Surrogate-model predictions (not calculations):

We ran ML-DD-RSH-CAM on uranium-site tantalum in W2ULi2O10 in P-1 (remark: further charges may be stable) and found that its transition level above valence band (+1/0) is 2.40 eV.
We ran ML-r2SCAN with HSE06 band edges on the silicon vacancy in InSiO3 in P-31m (remark: further charges may be stable) and found that its transition level above valence band (+1/0) is 0.66 eV.
When F on O's site in Sr6ZrO8 in Fm-3m is calculated with ML-r2SCAN with HSE06 band edges (remark: further charges may be stable), the transition level above valence band (+1/0) is 5.01 eV.
We ran ML-HSE06 on the oxygen vacancy in Hg24Se3S21O32 in Pmmn (remark: further charges may be stable) and found that its transition level above valence band (+1/0) is 0.80 eV.
We ran ML-HSE06 on barium-site lanthanum in ZrBaN2 in P4/nmm (remark: further charges may be stable) and found that its transition level above valence band (+1/0) is 2.09 eV.
We ran ML-r2SCAN with HSE06 band edges on cadmium-site dysprosium in AlCd2AgS4 in I-42m (remark: further charges may be stable; 4f levels left out) and found that its transition level above valence band (+1/0) is 2.45 eV.
When erbium-site zirconium in MgEr2Se4 in Fd-3m is calculated with ML-r2SCAN+rVV10 with HSE06 band edges (remark: further charges may be stable; 4f levels left out), the transition level above valence band (+1/0) is 1.77 eV.
We ran ML-HSE06 on Ce on Lu's site in Lu2CrO6 in I-42m (remark: further charges may be stable) and found that its transition level above valence band (+1/0) is 2.07 eV.